Q: What does ML-r2SCAN+rVV10 give for a-Ge4Si48Te48 (remark: a learned potential made the glass)?
A: The mass density is 4.13 g/cm3.